ML estimates (not first-principles results).

a-HfO<sub>2</sub> with a crystalline CdNb overlayer, with 2 O/nm² at the interface was studied in ML-r2SCAN (remark: a learned potential made the glass), where its unrelaxed work of separation equals 2.71 J/m².